Calculated results with some random noise added

- alpha-tin(II) oxide (P4/nmm, tetragonal), (F_O–v_O) defect complex: approximate HSE06 binding energy Eb for EF at the CBM (positive means attraction) -0.14 eV
- bcc molybdenum, vacancy-mediated Sn diffusion on the Mo sublattice: approximate r2SCAN migration barrier for 3D percolation 2.39 eV